Estimates, from a fitted model

Columns: ML-estimated volume per atom [Å³]; ML-estimated melting point T_m [kelvin]
V₄GeMn₄H₁₂O₂₂ 10.3 890
Sb4Cu3La3 24 1700
orthorhombic TiNiB₂ (Pnma, #62) 9.2 2100
Ba₃Al₂I₂O₅ 23 1700
Nd₄SnSb₆ 28 1600
TmNdO₃ 14.4 2500
Na₃Ca₃AlAg₉Sb₇ 24 1100
CaBeF4 12.0 1100